A machine-learned model estimated all of the following values to approximate the stated functional; they are not calculations or measurements. Some random noise has been added.

In the ML-predicted HSE06 description of a single SbV defect in germanium with the Zr interstitial attached, the interstitial trapping energy (energy before capture minus energy after, neutral charge states throughout) is 2.7 eV.
Question: For the dopant-decorated vacancy AlMgV in Ge (remark: all defects neutral), what is the total binding energy in ML-predicted HSE06? Answer: 2.0 eV.
Turning to a monovacancy with three Si and one Bi substituted in its first shell in germanium, the ML-predicted HSE06 total binding energy (fully separated minus clustered, neutral charge states throughout) amounts to 1.8 eV.
The ML-predicted HSE06 binding energy for a pair of adjacent defects in germanium comprising one vanadium atom in an interstitial position and an extra Cr atom between lattice sites (remark: all defects neutral) is 2.1 eV.
In the case of an interstitial Ta atom held at the dopant-decorated vacancy B3V in Si (Fd-3m), the incremental binding energy (separate cluster and interstitial minus the combined complex, all neutral) from ML-predicted HSE06 is 4.5 eV.
ML-predicted HSE06 | one vanadium atom in an interstitial position held at a cluster of three B substituted next to a vacancy in silicon | neutral-interstitial binding energy | 4.02 eV
